Estimated by a model fitted to DFT

We ran surrogate r2SCAN+rVV10 on a film of orthorhombic BaAg$_2$(011) on hcp Lu(10-10) and found that its work of separation (WoS) is 1.64 J m-2.

We ran surrogate r2SCAN+rVV10 on Fm-3m LaH2(111) on Pnma YF3(101) (remark: this method failed a lab check: work of separation) and found that its work of separation (WoS) is 0.86 J m-2.

When a film of cubic ZnGa$_2$O$_4$(100) on tetragonal Ba$_2$PbO$_4$(001) is calculated with surrogate r2SCAN+rVV10, the work of separation (WoS) is 1.59 J m-2.

When a film of tetragonal TiAl$_3$(101) on orthorhombic P$_2$O$_5$(100) is calculated with surrogate r2SCAN+rVV10 (remark: this method failed a lab check: work of separation), the work of separation (WoS) is 0.8 J m-2.

We ran surrogate r2SCAN+rVV10 on Pm-3m TiTc(100) on Fm-3m Pt(111) and found that its work of separation (WoS) is 5.3 J m-2.

We ran surrogate r2SCAN+rVV10 on P6/mmm YGa2(10-11) on Fd-3m ScNi2(110) and found that its work of separation (WoS) is 3.17 J m-2.

When a film of β-W(111) on hexagonal MoTe$_2$(0001) is calculated with surrogate r2SCAN+rVV10 (remark: this method failed a lab check: work of separation), the work of separation (WoS) is 1.96 J m-2.

We ran surrogate r2SCAN+rVV10 on a film of B2 PrMg(100) on double perovskite Ca$_3$WO$_6$(010) (remark: this method failed a lab check: work of separation) and found that its work of separation (WoS) is 1.96 J m-2.

We ran surrogate r2SCAN+rVV10 on a film of NaTl-type LiGa(110) on tetragonal TiAlN$_2$(001) [rock salt (100)] and found that its work of separation (WoS) is 1.51 J m-2.

We ran surrogate r2SCAN+rVV10 on Fm-3m Rh2P(110) on Ama2 Sr2GeSe4(100) (remark: this method failed a lab check: work of separation) and found that its work of separation (WoS) is 0.98 J m-2.

When a film of hexagonal Pt$_2$B(0001) on bcc V(110) is calculated with surrogate r2SCAN+rVV10, the work of separation (WoS) is 5.19 J m-2.

When F-43m BeTe(110) on Fm-3m NaCl(100) is calculated with surrogate r2SCAN+rVV10, the work of separation (WoS) is 0.19 J m-2.

When a film of fcc Ag(110) on tetragonal BaTe$_2$(100) is calculated with surrogate r2SCAN+rVV10 (remark: this method failed a lab check: work of separation), the work of separation (WoS) is 0.96 J m-2.

We ran surrogate r2SCAN+rVV10 on a film of monoclinic SrGa$_4$O$_7$(100) on rhombohedral Ga$_2$O$_3$(01-12) and found that its work of separation (WoS) is 1.88 J m-2.

When a film of hexagonal Ru(0001) on chalcopyrite CuBS$_2$(110) is calculated with surrogate r2SCAN+rVV10 (remark: this method failed a lab check: work of separation), the work of separation (WoS) is 1.82 J m-2.

When a film of hexagonal WB$_2$(0001) on fcc Ag(111) is calculated with surrogate r2SCAN+rVV10, the work of separation (WoS) is 3.4 J m-2.

When a film of CsCl-type ThTe(110) on orthorhombic CuTe(001) is calculated with surrogate r2SCAN+rVV10, the work of separation (WoS) is 1.09 J m-2.

We ran surrogate r2SCAN+rVV10 on a film of cubic TiCoSb(100) on tetragonal AlInP$_2$(100) [zincblende (110)] and found that its work of separation (WoS) is 1.61 J m-2.

When a film of tetragonal Ta$_2$Ni(110) on bcc Li(111) is calculated with surrogate r2SCAN+rVV10, the work of separation (WoS) is 2.82 J m-2.

When the KMgF$_3$(110)–TiN(001) interface is calculated with surrogate r2SCAN+rVV10 (remark: this method failed a lab check: a work of adhesion's change between two substrates), the interfacial cleavage energy is 0.69 J m-2.

We ran surrogate r2SCAN+rVV10 on a film of Pu2C3-type Y$_2$C$_3$(110) on cubic RuAl(110) and found that its work of separation (WoS) is 2.81 J m-2.

We ran surrogate r2SCAN+rVV10 on a film of hexagonal Co(0001) on cubic CaTe(100) (remark: this method failed a lab check: work of separation) and found that its work of separation (WoS) is 1.2 J m-2.

When I4/mcm Cr5B3(001) on P-6m2 MoC(10-11) is calculated with surrogate r2SCAN+rVV10, the work of separation (WoS) is 5.56 J m-2.

When a film of fcc Cu(111) on orthorhombic MgB$_4$(100) is calculated with surrogate r2SCAN+rVV10 (remark: this method failed a lab check: work of separation), the work of separation (WoS) is 1.97 J m-2.